According to ML-r2SCAN+rVV10, BaLaAgSe3 (Pnma) (at 300 K) has an isotopically pure lattice thermal conductivity of 1.34 W/(m K).
At the ML-DFT (r2SCAN) level, K9NbIn11Pd3O29 (R-3m) (temp. 300 K) shows an isotopically pure lattice thermal conductivity of 4.9 W/(m K).
According to ML-DFT (r2SCAN), Li2SnGeS4 (Cm) (temperature: 300) has a mean lattice thermal conductivity with one isotope of each element at 300 K by the Boltzmann equation in r2SCAN of 1.31 W/(m K).
According to ML-DFT (r2SCAN), Cu3TaSe2S2 (Cmm2) (temp. 300 K) has an isotopically pure lattice thermal conductivity of 5.0 W/(m K).
According to ML-DFT (r2SCAN), C8H12N6O4 (P21/c) has a mean lattice thermal conductivity with one isotope of each element at 300 K by the Boltzmann equation in r2SCAN of 1.89 W/(m K).
According to ML-DFT (r2SCAN), LaSc(BO3)2 (P-1) has a mean lattice thermal conductivity with one isotope of each element at 300 K by the Boltzmann equation in r2SCAN of 3.22 W/(m K).
At the ML-r2SCAN+rVV10 level, Cs2HgSe2 (I4/mmm) (temp. 300 K) shows an isotopically pure lattice thermal conductivity of 0.78 W/(m K).
According to ML-DFT (r2SCAN), Cs9SnGeAu7 (I-4) (temperature: 300) has a mean lattice thermal conductivity with one isotope of each element at 300 K by the Boltzmann equation in r2SCAN of 0.240 W/(m K).
According to ML-DFT (r2SCAN), BaLa4HgO8 (F-43m) (temperature: 300) has a mean lattice thermal conductivity with one isotope of each element at 300 K by the Boltzmann equation in r2SCAN of 2.86 W/(m K).
At the ML-DFT (r2SCAN) level, La2Zn6Si2Te3O10 (C2221) (temperature: 300) shows a mean lattice thermal conductivity with one isotope of each element at 300 K by the Boltzmann equation in r2SCAN of 1.99 W/(m K).
According to ML-DFT (r2SCAN), Eu2AtH2ClO2 (Cmce) (temperature: 300) has a mean lattice thermal conductivity with one isotope of each element at 300 K by the Boltzmann equation in r2SCAN of 1.54 W/(m K).
At the ML-DFT (r2SCAN) level, RbCuHfSeS2 (Cmcm) shows a mean lattice thermal conductivity with one isotope of each element at 300 K by the Boltzmann equation in r2SCAN of 2.31 W/(m K).
According to ML-DFT (r2SCAN), Bi3InO6 (Pnnm) has a mean lattice thermal conductivity with one isotope of each element at 300 K by the Boltzmann equation in r2SCAN of 1.67 W/(m K).
According to ML-DFT (r2SCAN), RaCuScS3 (Cmcm) (temp. 300 K) has an isotopically pure lattice thermal conductivity of 2.77 W/(m K).
According to ML-r2SCAN+U, MgFeSnF6 (C2) (temp. 300 K) has an isotopically pure lattice thermal conductivity of 1.40 W/(m K).
According to ML-r2SCAN+rVV10, K2AgBi (Cmcm) (temp. 300 K) has an isotopically pure lattice thermal conductivity of 0.87 W/(m K).
At the ML-r2SCAN+rVV10 level, MgZnTeS (P3m1) shows a mean lattice thermal conductivity with one isotope of each element at 300 K by the Boltzmann equation in r2SCAN of 14.1 W/(m K).
At the ML-DFT (r2SCAN) level, Nd(SO4)F (P21/c) (temp. 300 K) shows an isotopically pure lattice thermal conductivity of 1.60 W/(m K).
According to ML-r2SCAN+rVV10, In2GdAs3 (I-4m2) (temp. 300 K) has an isotopically pure lattice thermal conductivity of 5.0 W/(m K).
At the ML-r2SCAN+rVV10 level, Ba2ZnO2Cl2 (Cmce) (temp. 300 K) shows an isotopically pure lattice thermal conductivity of 1.80 W/(m K).
At the ML-r2SCAN+rVV10 level, Lu5Se2S3Br5 (Cmcm) (temp. 300 K) shows an isotopically pure lattice thermal conductivity of 1.79 W/(m K).
According to ML-DFT (r2SCAN), Mg2Ti3Ge2N8 (R3) (temp. 300 K) has an isotopically pure lattice thermal conductivity of 17.8 W/(m K).
According to ML-DFT (r2SCAN), RaSrMgP2 (Cmc21) has a mean lattice thermal conductivity with one isotope of each element at 300 K by the Boltzmann equation in r2SCAN of 2.31 W/(m K).
According to ML-r2SCAN+rVV10, MgBeTe2 (I-42d) (temperature: 300) has a mean lattice thermal conductivity with one isotope of each element at 300 K by the Boltzmann equation in r2SCAN of 17.3 W/(m K).